Neural-network predictions for materials that may not exist:

Compound	Theory	Remark	Predicted Tauc gap [eV]
a-GeAsTe (atomic ratio Ge:As:Te = 19:39:42)	ML-r2SCAN with HSE06's shift	a learned potential made the glass; this method failed a lab check	0.7
a-Ta–Ti–Zr–Y–O (15 at.% Ta, 7.5 at.% Ti, 5.9 at.% Zr, 2.8 at.% Y and 68.7 at.% O)	ML-r2SCAN with HSE06's shift	a learned potential made the glass; this method failed a lab check	4.4
amorphous La48Si32Mg20 oxide	ML-r2SCAN with HSE06's shift	a learned potential made the glass; this method failed a lab check	5.9
a-Si–Sr–O (30.8 at.% Si, 3.8 at.% Sr and 65.4 at.% O)	ML-r2SCAN with HSE06's shift	a learned potential made the glass; this method failed a lab check	6.9
a-Al–Hf–O (26 at.% Al, 11.7 at.% Hf and 62.3 at.% O)	ML-r2SCAN with HSE06's shift	a learned potential made the glass; this method failed a lab check	5.9
a-SiAsSe (atomic ratio Si:As:Se = 55:21:24)	ML-r2SCAN with HSE06's shift	a learned potential made the glass; this method failed a lab check	1.6
amorphous Si52B26Al13Y9 oxynitride with 47% N	ML-r2SCAN with HSE06's shift	a learned potential made the glass; this method failed a lab check	4.9
a-Si–Mg–O–N (27.4 at.% Si, 13.5 at.% Mg, 40.8 at.% O and 18.3 at.% N)	ML-r2SCAN with HSE06's shift	a learned potential made the glass; this method failed a lab check	5.3
a-GaGeAsSe (atomic ratio Ga:Ge:As:Se = 8:4:7:81)	ML-r2SCAN with HSE06's shift	a learned potential made the glass; this method failed a lab check	1.5
a-AgSbSe (atomic ratio Ag:Sb:Se = 13:32:55)	ML-r2SCAN with HSE06's shift	a learned potential made the glass; this method failed a lab check	1.2
a-GeSbTeSe (atomic ratio Ge:Sb:Te:Se = 33:38:8:21)	ML-r2SCAN with HSE06's shift	a learned potential made the glass; this method failed a lab check	0.3
a-Te–Ge–Nb–Al–O (15.14 at.% Te, 8.37 at.% Ge, 7.73 at.% Nb, 0.97 at.% Al and 67.79 at.% O)	ML-r2SCAN with HSE06's shift	a learned potential made the glass; this method failed a lab check	3.8
amorphous Te14Ge21Se65	ML-r2SCAN with HSE06's shift	a learned potential made the glass; this method failed a lab check	1.4
a-Ta–Zr–La–O (17.8 at.% Ta, 11 at.% Zr, 1.8 at.% La and 69.3 at.% O)	ML-r2SCAN with HSE06's shift	a learned potential made the glass; this method failed a lab check	4.8
amorphous Hf58Se42 oxide	ML-r2SCAN with HSE06's shift	a learned potential made the glass; this method failed a lab check	4.7
amorphous Ge47As22Se31	ML-r2SCAN with HSE06's shift	a learned potential made the glass; this method failed a lab check	0.6
a-GeSiSe (atomic ratio Ge:Si:Se = 20:56:24)	ML-r2SCAN with HSE06's shift	a learned potential made the glass; this method failed a lab check	1.2
a-Si–Hf–O–N (21.2 at.% Si, 18.8 at.% Hf, 20.4 at.% O and 39.6 at.% N)	ML-r2SCAN with HSE06's shift	a learned potential made the glass; this method failed a lab check	3.7
a-Al–Ba–Si–O–N (27 at.% Al, 18.3 at.% Ba, 2.9 at.% Si, 26.4 at.% O and 25.4 at.% N)	ML-r2SCAN with HSE06's shift	a learned potential made the glass; this method failed a lab check	3.3
amorphous Si94Ba6 oxynitride with 92% N	ML-r2SCAN with HSE06's shift	a learned potential made the glass; this method failed a lab check	4.4
a-Si–B–O–N (31.4 at.% Si, 8.3 at.% B, 30.1 at.% O and 30.1 at.% N)	ML-r2SCAN with HSE06's shift	a learned potential made the glass; this method failed a lab check	5.0
a-Sc2Se3	ML-r2SCAN with HSE06's shift	a learned potential made the glass; this method failed a lab check	2.4
a-GaSiSbTe (atomic ratio Ga:Si:Sb:Te = 26:6:25:43)	ML-r2SCAN with HSE06's shift	a learned potential made the glass; this method failed a lab check	0.7
amorphous Si71Al26Sr3 oxide	ML-r2SCAN with HSE06's shift	a learned potential made the glass; this method failed a lab check	6.8